Estimates, from a fitted model

ML-estimated total thermal conductivity [W/(m K)]:
Cu1 Ir1 Sb1: 12.4
Cl5 P1 (C2/m): 1.27
ZrSn: 13.5
Fe1 Sb1 Sn1: 10.4
ordered SiSb0.5As0.5: 12.2
Br6 Pd1 Rb4: 0.57
ytterbium iron garnet (Yb3Fe5O12): 5.3
O1 Sc2 Se2: 2.82
Co2 Er2 Lu2 O21 Si6: 3.82
ordered Cs0.5Na1.5Se: 1.31
La1.12Ru0.98Sb0.27Si0.63: 5.1
Pt0.31Pd0.69: 65
Cu0.45Ag0.49K0.01InTe2: 1.54
Cr1 Nb1 S5 (P2_1/m): 2.41
Al2 Cd1 Ge2: 11.5
CuBiB5O10: 4.30
Cl2 Cu1 O8: 2.09
Ba1.5La0.001F1.5 (Fm-3m): 26.0
NbBi3Au0.5S3.5: 0.86
Pb0.88Ge0.12O: 1.23
Y0.05Ga0.95N (P6_3mc): 27.0
CoSi0.1N2.9: 13.3
Hf3 Pt3 Sb4: 2.43
La0.9In0.1CrS3: 1.37
Pt11 Sb3: 8.9
RbEu0.94Nd0.06O2: 2.92
RbEuP4O12 (P21/c): 2.97
Ba1 Se3 Zr1: 0.79
Y5Si1.58Sb1.42: 2.88
CrSb1.8As0.2: 2.99
H1 Sc1 Te1: 4.76
Si0.05As2O4.95: 8.5